Within ML-r²SCAN with HSE06 band edges, Ta incorporated on the Mg sublattice (Ta_Mg) in Ca1 Mg1 P2 Zn1 [#36] (under the most favorable growth conditions for the defect) (remark: further charges may be stable) is found to have a ΔE_f(q = -1) with the Fermi energy at the VBM of 4.07 eV.
Mg incorporated on the In sublattice (Mg_In) in Ag1 In2 P1 Se2 [#119] (under the most favorable growth conditions for the defect) was studied in ML-r²SCAN+rVV10 with HSE06 band edges (remark: further charges may be stable), where its ΔE_f(q = -1) with the Fermi energy at the VBM equals 1.57 eV.
Within ML-r²SCAN with HSE06 band edges, O incorporated on the As sublattice (O_As) in As2 Ba1 Sn1 [#122] (under the most favorable growth conditions for the defect) (remark: further charges may be stable) is found to have a ΔE_f(q = -1) with the Fermi energy at the VBM of 1.94 eV.
Within ML-r²SCAN+rVV10 with HSE06 band edges, O incorporated on the Sb sublattice (O_Sb) in Cu1 Sb1 Se2 [#62] (under the most favorable growth conditions for the defect) (remark: further charges may be stable) is found to have a ΔE_f(q = -1) with the Fermi energy at the VBM of 2.50 eV.
Within ML-r²SCAN with HSE06 band edges, a B antisite on the P site (B_P) in B1 H1 P2 Sr2 [#62] (under the most favorable growth conditions for the defect) (remark: further charges may be stable) is found to have a ΔE_f(q = -1) with the Fermi energy at the VBM of 4.35 eV.
A vacancy on the Se sublattice (V_Se) in Ba5 S4 Se1 [#119] (under the most favorable growth conditions for the defect) was studied in ML-r²SCAN with HSE06 band edges (remark: further charges may be stable), where its ΔE_f(q = -1) with the Fermi energy at the VBM equals 3.98 eV.
Within ML-r²SCAN+rVV10 with HSE06 band edges, interstitial H in GeAsS [Pnna] (in the growth that favours it most) (remark: further charges may be stable) is found to have a ΔE_f(q = -1) with the Fermi energy at the VBM of 3.50 eV.
N incorporated on the S sublattice (N_S) in Ba1 Cu2 S4 Sn1 [#152] (under the most favorable growth conditions for the defect) was studied in ML-r²SCAN with HSE06 band edges (remark: further charges may be stable), where its ΔE_f(q = -1) with the Fermi energy at the VBM equals 3.82 eV.